SiO2/HfO2 (amorphous, oxide dipole layer with Sr/In = 75/25) by ML-r²SCAN (remark: a learned potential made the glass; this method failed a lab check; the HfO2 is largely crystalline) -> threshold shift -0.985 V
amorphous SiO2/HfO2 with an oxide layer of 50% Nd and 50% Y by ML-r²SCAN (remark: a learned potential made the glass; this method failed a lab check; the HfO2 is largely crystalline) -> threshold shift -0.505 V
SiO2/HfO2 (amorphous, oxide dipole layer with Ba/Tc = 75/25) by ML-r²SCAN (remark: a learned potential made the glass; this method failed a lab check; the HfO2 is largely crystalline) -> threshold shift -1.055 V
SiO2/HfO2 (amorphous, oxide dipole layer with Ga/Y = 75/25) by ML-r²SCAN (remark: a learned potential made the glass; this method failed a lab check; the HfO2 is largely crystalline) -> threshold shift -0.034 V
SiO2/HfO2 (amorphous, oxide dipole layer with Ac/Dy = 75/25) by ML-r²SCAN (remark: a learned potential made the glass; this method failed a lab check; the HfO2 is largely crystalline) -> threshold shift -0.550 V
amorphous SiO2/HfO2 with an oxide layer of 75% V and 25% Mo by ML-r²SCAN (remark: a learned potential made the glass; this method failed a lab check; the HfO2 is largely crystalline) -> threshold shift -0.239 V
SiO2/HfO2 (amorphous, oxide dipole layer with Th/Sc = 75/25) by ML-r²SCAN (remark: a learned potential made the glass; this method failed a lab check; the HfO2 is largely crystalline) -> threshold shift -0.336 V
amorphous SiO2/HfO2 with an oxide layer of 50% Al and 50% Sm by ML-r²SCAN (remark: a learned potential made the glass; this method failed a lab check; the HfO2 is largely crystalline) -> threshold shift -0.253 V
SiO2/HfO2 (amorphous, oxide dipole layer with Gd/Y = 75/25) by ML-r²SCAN (remark: a learned potential made the glass; this method failed a lab check; the HfO2 is largely crystalline) -> threshold shift -0.439 V
SiO2/HfO2 (amorphous, oxide dipole layer with Tc/Ti = 75/25) by ML-r²SCAN (remark: a learned potential made the glass; this method failed a lab check; the HfO2 is largely crystalline) -> threshold shift -0.175 V
SiO2/HfO2 (amorphous, oxide dipole layer with Th/Nb = 75/25) by ML-r²SCAN (remark: a learned potential made the glass; this method failed a lab check; the HfO2 is largely crystalline) -> threshold shift -0.289 V
SiO2/HfO2 (amorphous, oxide dipole layer with Pr/Sc = 75/25) by ML-r²SCAN (remark: a learned potential made the glass; this method failed a lab check; the HfO2 is largely crystalline) -> threshold shift -0.518 V
amorphous SiO2/HfO2 with an oxide layer of 75% Sc and 25% Y by ML-r²SCAN (remark: a learned potential made the glass; this method failed a lab check; the HfO2 is largely crystalline) -> threshold shift -0.188 V
amorphous SiO2/HfO2 with an oxide layer of 75% V and 25% Ba by ML-r²SCAN (remark: a learned potential made the glass; this method failed a lab check; the HfO2 is largely crystalline) -> threshold shift -0.594 V
SiO2/HfO2 (amorphous, oxide dipole layer with Al/V = 50/50) by ML-r²SCAN (remark: a learned potential made the glass; this method failed a lab check; the HfO2 is largely crystalline) -> threshold shift 0.029 V
SiO2/HfO2 (amorphous, oxide dipole layer with P/In = 50/50) by ML-r²SCAN (remark: a learned potential made the glass; this method failed a lab check; the HfO2 is largely crystalline) -> threshold shift -0.263 V
SiO2/HfO2 (amorphous, oxide dipole layer with Sc/Y = 50/50) by ML-r²SCAN (remark: a learned potential made the glass; this method failed a lab check; the HfO2 is largely crystalline) -> threshold shift -0.261 V
SiO2/HfO2 (amorphous, oxide dipole layer with Na/Eu = 75/25) by ML-r²SCAN (remark: a learned potential made the glass; this method failed a lab check; the HfO2 is largely crystalline) -> threshold shift -1.346 V
SiO2/HfO2 (amorphous, oxide dipole layer with Te/U = 75/25) by ML-r²SCAN (remark: a learned potential made the glass; this method failed a lab check; the HfO2 is largely crystalline) -> threshold shift -0.729 V
amorphous SiO2/HfO2 with an oxide layer of 75% Sn and 25% Na by ML-r²SCAN (remark: a learned potential made the glass; this method failed a lab check; the HfO2 is largely crystalline) -> threshold shift -0.449 V
amorphous SiO2/HfO2 with an oxide layer of 50% B and 50% Tm by ML-r²SCAN (remark: a learned potential made the glass; this method failed a lab check; the HfO2 is largely crystalline) -> threshold shift -0.191 V
amorphous SiO2–HfO2 dielectric stack whose strontium oxide interlayer contains 3.6×10¹⁴ cations per square centimetre by ML-r²SCAN (remark: a learned potential made the glass; this method failed a lab check; the HfO2 is largely crystalline) -> threshold shift -1.148 V
amorphous SiO2/HfO2 with an oxide layer of 75% Sr and 25% Be by ML-r²SCAN (remark: a learned potential made the glass; this method failed a lab check; the HfO2 is largely crystalline) -> threshold shift -0.956 V
SiO2/HfO2 (amorphous, oxide dipole layer with Ho/Y = 75/25) by ML-r²SCAN (remark: a learned potential made the glass; this method failed a lab check; the HfO2 is largely crystalline) -> threshold shift -0.352 V